Machine-learning estimates, not calculations

Formula, Theory, Remark, Work of separation W_sep [J m⁻²]
B2 TmTl(111)/cubic ZrRu(110) stack, surrogate r2SCAN+rVV10, -, 2.8
tetragonal TaAs(103)/rhombohedral NaYS2(10-11) stack, surrogate r2SCAN+rVV10, this method failed a lab check: work of separation, 0.72
hexagonal Zr5Si3(10-10)/orthorhombic MgGeN2(010) stack, surrogate r2SCAN+rVV10, this method failed a lab check: work of separation, 2.98
orthorhombic RuAs2(010)/rhombohedral LaAlO3(0001) stack, surrogate r2SCAN+rVV10, -, 1.11
rhombohedral KHoS2(10-11)/cubic NaCl(100) stack, surrogate r2SCAN+rVV10, -, 0.28
P63/mmc AlTi4N3(0001) on Fm-3m ThN(111), surrogate r2SCAN+rVV10, -, 3.78
pyrochlore-type La2Zr2O7(110)/cubic antiperovskite Na3OCl(110) stack, surrogate r2SCAN+rVV10, -, 0.89
orthorhombic SrSnO3(010)/monoclinic XeF4(10-2) stack, surrogate r2SCAN+rVV10, -, 0.83
hexagonal MoN(11-20)/hexagonal Zn(0001) stack, surrogate r2SCAN+rVV10, -, 2.25
Au(001) bonded to ZrC(001), surrogate r2SCAN+rVV10, "this method has passed no lab check, and failed one on pairs that react", 2.11
Pd(111) bonded to YVO4(110), surrogate r2SCAN+rVV10, this method failed a lab check: a work of adhesion's change between two substrates, 0.89
tetragonal Ta2Ni(211)/cubic CsAu(110) stack, surrogate r2SCAN+rVV10, this method failed a lab check: work of separation, 1.66
full-Heusler Co2FeAl(111)/hexagonal TaSi2(10-11) stack, surrogate r2SCAN+rVV10, -, 4.87
Pm-3m MgPd(111) on Pm-3m TiIr3(110), surrogate r2SCAN+rVV10, -, 3.92
hexagonal Ta4AlC3(0001)/L12-ordered CuAu3(111) stack, surrogate r2SCAN+rVV10, -, 3.92
oP10-CrB4(001)/orthorhombic Ca2Ge(001) stack, surrogate r2SCAN+rVV10, this method failed a lab check: work of separation, 1.98
V(110) bonded to ZrSi(111), surrogate r2SCAN+rVV10, "this method has passed no lab check, and failed one on pairs that react", 3.89
Pm-3m BaNbO3(111) on P-3m1 MgCl2(0001), surrogate r2SCAN+rVV10, this method failed a lab check: work of separation, 0.4
cubic Nb3Al2C(110)/hexagonal YSi2(11-20) stack, surrogate r2SCAN+rVV10, -, 2.68
Fm-3m TiN(100) on Pm-3n W(110), surrogate r2SCAN+rVV10, -, 2.75
orthorhombic Nb3B4(001)/NaCl-type NaH(100) stack, surrogate r2SCAN+rVV10, this method failed a lab check: work of separation, 1.02
orthorhombic MgGeN2(100)/monoclinic TiS3(001) stack, surrogate r2SCAN+rVV10, -, 0.58
B2 TbZn(100)/tetragonal Zr3Si(100) stack, surrogate r2SCAN+rVV10, -, 2.95
monoclinic Sr2Ru3O10(100)/rhombohedral PdCoO2(0001) stack, surrogate r2SCAN+rVV10, -, 2.1